Approximate values from a learned model for known or invented materials.

We ran ML-r2SCAN with HSE06's shift on amorphous Zn₀.₁₈Sb₀.₄₂Te₀.₂₅Se₀.₁₅ (remark: a learned potential made the glass; this method failed a lab check) and found that its estimated Tauc band gap is 0.6 eV.
We ran ML-r2SCAN on La₆CoRuIn₂ (space group Fm3̄m) and found that its shear elastic modulus is 21 GPa.
When amorphous Si₀.₆₂B₀.₂₇Al₀.₁₁O₁.₈₁ is calculated with ML-r2SCAN+rVV10 (remark: a learned potential made the glass), the formation energy per atom is -2.9 eV per atom.
When CsCoThSeS2 (space group Cmcm) is calculated with ML-r2SCAN+rVV10, the hole mass is 5 m_0.
We ran ML-r2SCAN+rVV10 on Na₂LiNpBr₆ (space group R3) and found that its estimated bandgap is 1.9 eV.
When Sc₈Cr₃Co₂Pd₂ (space group Cmcm) is calculated with ML-r2SCAN, the plasma frequency is 2.2 eV.
We ran ML-r2SCAN on Dy₆GeS₁₁ (space group Pa3̄) (remark: without LO-TO splitting) and found that its highest-frequency Γ mode without LO–TO splitting is 382 cm-1.
We ran ML-HSE06 + SOC on the junction between In₀.₁₂₅Ga₀.₈₇₅As₀.₆₈₇₅Sb₀.₃₁₂₅ and aluminum arsenide, pseudomorphic on InP(110) (remark: this method failed a lab check) and found that its valence-band offset (first layer minus the second layer) is 0.8 eV.
We ran ML-HSE06 + SOC on the junction between InₓGa₁₋ₓAs (x = 0.1875) and ZnS₁₋ₓTeₓ (x = 0.6875), pseudomorphic on Si(001) (remark: this method failed a lab check) and found that its valence-band offset (first layer minus the second layer) is 0.1 eV.
We ran ML-r2SCAN+rVV10 on zirconium monosilicide (210) (FeB structure) covered by platinum (001) (remark: this method failed a lab check) and found that its ideal work of separation is 4.9 J/m².
We ran ML-HSE06 on SrLa4N5 (space group Immm) and found that its estimated bandgap is 0.0 eV.
We ran an ML model of a dielectric-dependent hybrid + SOC on the junction between β-(AlₓIn₁₋ₓ)₂O₃ (x = 0.75) and β-AlInₓGa₁₋ₓO₃ (x = 0.25), pseudomorphic on β-AlIn₀.₅Ga₀.₅O₃(010) (remark: this method failed a lab check) and found that its conduction-band offset (second layer minus the first layer) is -0.2 eV.